# Estimates from a network trained on simulations for real and hypothetical materials (not first-principles results)

crystal	symmetry	theory	bulk resistivity at room temperature [μΩ-cm]
vanadium aluminum selenide V3AlSe2	#194	ML-r²SCAN	82